Learned estimates of DFT results for materials that may not exist

Sr2SiTe2S2 (P2_1/m, no. 11) | ML-r²SCAN+rVV10 | isochoric specific heat at 298 K: 0.31 J/(g K)
CoRuF6 (cobalt ruthenium fluoride) (P-1, no. 2) | ML-r²SCAN+U | isochoric specific heat at 298 K: 0.60 J/(g K)